Learned estimates of DFT results for materials that may not exist (not first-principles results).

[ML-r²SCAN+rVV10] HgTi₂Br₆ [C2/c]: predicted band gap = 0.70 eV